Estimates for ideal, clean interfaces

Formula, Functional, Remark, Result
I4/mmm MoSi2 (001)/P-3m1 Nd2O3 (0001), surrogate r2SCAN+rVV10, this method failed a lab check: work of separation, work per unit area to separate the interface into two free surfaces 1.61 J/m2
Os(0001) on BeAl2O4(101) (olivine structure), surrogate r2SCAN+rVV10, this method failed a lab check: a work of adhesion's change between two substrates, reversible work per unit area to separate the interface into two free surfaces 1.39 J/m2
F-43m InP(100) on Pa-3 PtAs2(100), surrogate r2SCAN+rVV10, -, work per unit area to separate the interface into two free surfaces 1.79 J/m2
R-3c AlF3 (01-12)/Pa-3 MgTe2 (100), surrogate r2SCAN+rVV10, -, work per unit area to separate the interface into two free surfaces 1 J/m2
P63/mmc Ho(0001) on Pm-3m MgPd(110), surrogate r2SCAN+rVV10, -, work per unit area to separate the interface into two free surfaces 2.58 J/m2
Pm-3m TiRu (100)/Cmc2_1 Rb2Se3 (010), surrogate r2SCAN+rVV10, this method failed a lab check: work of separation, work per unit area to separate the interface into two free surfaces 2.18 J/m2
C2 Ni5Ge3(100) on P63/mmc C(0001), surrogate r2SCAN+rVV10, -, work per unit area to separate the interface into two free surfaces 0.59 J/m2
I4_1md TaAs (103)/P6/mmm YbSi2 (10-11), surrogate r2SCAN+rVV10, -, work per unit area to separate the interface into two free surfaces 1.49 J/m2
I4/mmm SrGa4(101) on Cmcm ZrSi2(021), surrogate r2SCAN+rVV10, -, work per unit area to separate the interface into two free surfaces 1.77 J/m2
Pm-3m Cu3Au(111) on Pm-3m Sc3InN(100), surrogate r2SCAN+rVV10, -, work per unit area to separate the interface into two free surfaces 2.77 J/m2
Pm-3m LaMg (100)/Pnma GdScO3 (100), surrogate r2SCAN+rVV10, this method failed a lab check: work of separation, work per unit area to separate the interface into two free surfaces 1.53 J/m2
Ibam SiSe2 (110)/F-43m TiPtGe (110), surrogate r2SCAN+rVV10, -, work per unit area to separate the interface into two free surfaces 0.87 J/m2
Ir (111) coating on rutile-structured IrO2 (101), surrogate r2SCAN+rVV10, "this method has passed no lab check, and failed one on pairs that react", reversible work per unit area to separate the interface into two free surfaces 2.78 J/m2
Re (0001) coating on WC-ended ζ-Fe2N-structured W2C (110), surrogate r2SCAN+rVV10, "this method has passed no lab check, and failed one on pairs that react", reversible work per unit area to separate the interface into two free surfaces 5 J/m2
P-6m2 LiPd (10-10)/F-43m BeSe (110), surrogate r2SCAN+rVV10, this method failed a lab check: work of separation, work per unit area to separate the interface into two free surfaces 1.17 J/m2
Im-3m W (111)/Pm-3m MgAu (100), surrogate r2SCAN+rVV10, -, work per unit area to separate the interface into two free surfaces 3.29 J/m2